Estimates, from a fitted model

# ML-estimated highest phonon frequency [wavenumbers]; ML-estimated T_m [K]; ML-estimated Young's modulus [GPa]
Rb1.85K0.15ReF6: 624, 850, 33.4
Ta3SeBr7: 301, 1034, 42.4
Cs2NiO2: 653, 1043, 25.4
LuSbO4: 781, 2040, 185
CaIn4Pd5: 203, 1436, 88
Lu0.6Pr0.4VO4: 906, 1970, 129
As0.02Sb0.98: 157, 796, 59
HfAgC2: 1003, 2009, 200
ScErO3: 663, 2398, 230
Cs2BI6: 499, 612, 10.5
TlPd2O2: 568, 1173, 65
Ca0.9Tb0.1B6 (No. 221): 1309, 2603, 209
Na3TaO8: 879, 999, 56
Ge0.88Al0.12: 354, 795, 96
Zr3SnO8 (No. 137): 712, 2227, 169
Li2MnH9: 2025, 521, 51
Sr2CoSO6: 1053, 1496, 107
SrFe2CoO5: 713, 1627, 149
AlSb0.98Bi0.02: 330, 1243, 75
PbCu(OH)4·H2O (No. 2): 3414, 705, 45.7
Fe3Ge2S6: 422, 1223, 75
Na2PtI6: 191, 666, 15.5
TaAsO4 (No. 62): 969, 1308, 110
O4S4F3: 1072, 277, 18.0